Within ML-r2SCAN, Sr2ScCu5Ge2O11 (I4/m) (remark: without LO-TO splitting) is found to have a highest zone-center phonon frequency of 770 cm⁻¹.
a VB₂(10-11) contact on ScF₃(100) was studied in ML-r2SCAN+rVV10 with HSE06 band edges (remark: this method failed a lab check), where its electron barrier equals 2.03 eV.
MgSrO₂ (P4/nmm, tetragonal) was studied in ML-r2SCAN, where its shear modulus equals 65 GPa.
ZrSn₂Br₈ (C2/m, monoclinic) was studied in ML-r2SCAN and r2SCAN+rVV10, where its electronic permittivity equals 4.77.